Estimated by a model fitted to DFT

monoclinic HfO₂ (P2₁/c), lithium-niobium pair (Li_{Hf}–Nb_{Hf}) by surrogate hybrid DFT (HSE06) (remark: shallow levels aren't counted) => transition level above valence band (+1/0) 0.92 eV
cassiterite (O₂Sn), calcium-tantalum pair (Ca_{Sn}–Ta_{Sn}) by estimated hybrid DFT (HSE06) (remark: shallow levels aren't counted) => transition level above valence band (0/-1) 0.85 eV
OZn, nitrogen-zinc pair (Nᵢ–Znᵢ) by surrogate hybrid DFT (HSE06) (remark: shallow levels aren't counted) => transition level above valence band (+2/+1) 0.39 eV
sapphire (Al₂O₃), lithium on the aluminum site paired with the vanadium interstitial by surrogate hybrid DFT (HSE06) (remark: shallow levels aren't counted) => transition level above valence band (+1/0) 3.2 eV
2H-WSe2 (P63/mmc), Mo on W's site next to Ti on W's site by ML-estimated hybrid DFT (HSE06) (remark: shallow levels aren't counted) => transition level above valence band (-1/-2) 0.71 eV
4H-CSi (P6₃mc), magnesium-zinc pair (Mg_{Si}–Zn_{C}) by ML-predicted hybrid DFT (HSE06) (remark: shallow levels aren't counted) => transition level above valence band (-1/-2) 1.99 eV
β-N₄Si₃, titanium-yttrium pair (Ti_{Si}–Y_{Si}) by surrogate hybrid DFT (HSE06) (remark: shallow levels aren't counted) => transition level above valence band (+1/0) 0.33 eV
BN (F-43m), Zr on B's site next to interstitial H by ML-estimated hybrid DFT (HSE06) (remark: shallow levels aren't counted) => transition level above valence band (+2/0) 2.8 eV
HfO₄Zr (Pc), vacancy-potassium pair (v_{O}–Kᵢ), an ordered alloy by surrogate hybrid DFT (HSE06) (remark: shallow levels aren't counted) => transition level above valence band (0/-1) 4.84 eV
C (Fd-3m), tellurium-hydrogen pair (Te_{C}–Hᵢ) by ML-predicted hybrid DFT (HSE06) (remark: shallow levels aren't counted) => transition level above valence band (+2/+1) 0.17 eV
cubic O₃Sc₂ (Ia-3), calcium-sodium pair (Ca_{Sc}–Naᵢ) by ML-predicted hybrid DFT (HSE06) (remark: shallow levels aren't counted) => transition level above valence band (+1/0) 0.42 eV
β-Ga₂O₃ (C2/m), carbon-nitrogen pair (C_{Ga}–Nᵢ) by estimated hybrid DFT (HSE06) (remark: shallow levels aren't counted) => transition level above valence band (+2/+1) 2.13 eV
α-quartz O₂Si (P3₂21), arsenic-yttrium pair (As_{Si}–Y_{Si}) by ML-hybrid DFT (HSE06) (remark: shallow levels aren't counted) => transition level above valence band (0/-2) 5.35 eV
m-O₂Zr, carbon-molybdenum pair (C_{O}–Mo_{Zr}) by ML-hybrid DFT (HSE06) (remark: shallow levels aren't counted) => transition level above valence band (0/-1) 3.56 eV
A-La₂O₃, tin-zirconium pair (Sn_{La}–Zr_{La}) by ML-estimated hybrid DFT (HSE06) (remark: shallow levels aren't counted) => transition level above valence band (0/-2) 4.71 eV
MgO, lutetium-titanium pair (Lu_{Mg}–Ti_{Mg}) by ML-predicted hybrid DFT (HSE06) (remark: shallow levels aren't counted) => transition level above valence band (+2/+1) 4.36 eV
GaN, selenium-tin pair (Se_{N}–Sn_{Ga}) by surrogate hybrid DFT (HSE06) (remark: shallow levels aren't counted) => transition level above valence band (+2/+1) 3.14 eV
AsGa, boron-fluorine pair (B_{Ga}–F_{As}) by ML-predicted hybrid DFT (HSE06) (remark: shallow levels aren't counted) => transition level above valence band (+2/0) 0.69 eV
anatase O₂Ti, sodium-fluorine pair (Na_{Ti}–Fᵢ) by estimated hybrid DFT (HSE06) (remark: shallow levels aren't counted) => transition level above valence band (-1/-2) 1.3 eV
α-quartz GeO₂, barium-nitrogen pair (Ba_{Ge}–N_{O}) by ML-estimated hybrid DFT (HSE06) (remark: shallow levels aren't counted) => transition level above valence band (0/-1) 2.98 eV